# Values estimated by a neural network for known or invented materials (not calculations)

With ML-r²SCAN, we obtain for Sc2O2S (C2/m) a polaron binding energy E_pol (electron) of 131 meV.
Calculations on Cs2KNa4TlS4 (P3m1) with ML-r²SCAN+rVV10 shifted to the HSE06 gap yield an estimated onset energy in excess of the band gap Eg of 0.217 eV.
With ML-r²SCAN, we obtain for La15Mg7Ga31Au22 intermetallic (P6_3/mmc) an Im ε_inter at ħω = 0.5 eV of 76.
With ML-r²SCAN, we obtain for zirconium manganese antimonide (Zr5MnSb2) (I4/mcm) a bulk resistivity × electron mean free path of 23.0 ×10⁻¹⁶ Ω m².
With ML-r²SCAN, we obtain for titanium zirconium boride (TiZr2B4) (Immm) a second-order elastic constant C66 of 224.5 GPa.
With ML-r²SCAN, we obtain for La4NiAg3 intermetallic (P4/mmm) a bulk modulus of elasticity of 56 GPa.
Calculations on Li2O3Se (P-1) with ML-r²SCAN+rVV10 yield a valence-band separation Ev1 − Ev2 of 0.122 eV.
With ML-r²SCAN, we obtain for lanthanum manganese tungsten silicide (La4Mn3WSi4) (P-4m2) a P(EF) of -7 %.
With ML-r²SCAN+rVV10 and r²SCAN, we obtain for YBr3 (R-3) a Fröhlich polaron constant α of conduction electrons of 4.7.
Calculations on CaMgAu4Sn2 intermetallic (R-3m) with ML-r²SCAN (remark: probably metallic, and in good metals electrons carry most of the heat) yield a lower limit of lattice thermal conductivity of 0.367 W/mK.
Calculations on AcCd3 intermetallic (Fm-3m) with ML-GGA-PBEsol yield an electronic density of states at the Fermi level N(EF) of 0.438 per eV per atom.
Calculations on indium aluminum antimonide (In2AlSb3) (I-4m2) with ML-r²SCAN+rVV10 shifted to the HSE06 gap yield a static refractive index n(0) of 3.51.
With ML-r²SCAN+rVV10, we obtain for strontium lead telluride (Sr2PbTe2) (Immm) a second-order elastic constant C13 of 21 GPa.
With ML-r²SCAN, we obtain for Cu2In5Te4 (P2/m) a g(EF) of 0.249 per eV per atom.
With ML-r²SCAN+rVV10, we obtain for C12H11N5O6S (P-1) a valence-band separation Ev1 − Ev2 of 0.052 eV.
With ML-r²SCAN, we obtain for PdPtSc (I-4m2) a tensile modulus of 162 GPa.
Calculations on cesium lithium titanium fluoride (CsLiTiF6) (Pbcn) with ML-r²SCAN yield an n-type DOS effective mass of 31 m₀.
Calculations on Sn(SeO3)2 (R3) with ML-HSE06 yield an estimated band-gap energy (incl. SOC) of 4.64 eV.
Calculations on Mg3Ta13Ti5V3C11 (P-6m2) with ML-r²SCAN yield an average interband dielectric loss factor ε″ over the 800–2500 nm band of 36.0.
Calculations on NdVO4 (P4/mmm) with ML-r²SCAN yield a vib. free energy (200 K) of 57.9 meV/atom.
Calculations on Sr2Cu4Zn3Sn (P-4m2) with ML-r²SCAN yield a min. plasma freq. of 3.24 eV.
Calculations on francium strontium lanthanum hydride (FrSrLaH6) (P3) with ML-r²SCAN yield a band gap Eg neglecting spin-orbit coupling (r2SCAN) of 3.21 eV.
Calculations on TiNbZnPt (Pmmm) with ML-r²SCAN yield a B/G ratio of 2.63.
With ML-r²SCAN, we obtain for Sr3Pd3Al intermetallic (C2/m) a density of 5.57 g/cm^3.
Calculations on CaCuNiSn4 intermetallic (P31m) with ML-r²SCAN yield a S-wave velocity VS of 1.95 km/s.
With ML-r²SCAN, we obtain for K3NaZn4Te4O14 (Ama2) (at 300 K) a percentage of the inverse lifetime of heat-carrying phonons due to four-phonon collisions of 23.0.
Calculations on Pu2As4O15 (P21/c) with ML-r²SCAN+U yield an energy separation to the next conduction band of the same spin of 0.00 eV.
Calculations on C2CuN2PdRb2 (P4_2/mmc) with ML-r²SCAN yield an average energy of the polar longitudinal-optic modes of 18.0 meV.
Calculations on Zr2Ag2Ga3 (Cmcm) with ML-r²SCAN yield a 633 nm reflectance of 52.2 %.
Calculations on calcium ruthenium rhodium boride (CaRuRhB2) (I-4m2) with ML-r²SCAN yield a cohesive energy (E_coh) of 5.75 eV per atom.
With ML-r²SCAN, we obtain for VNbCu2 intermetallic (P-1) a net spin moment of 0.001 μB per atom.
With ML-r²SCAN with HSE06's shift, we obtain for amorphous Si51Sr37Ca12 oxynitride with 49% N (remark: a learned potential made the glass; this method failed a lab check) a refractive index at 633 nm of 1.868.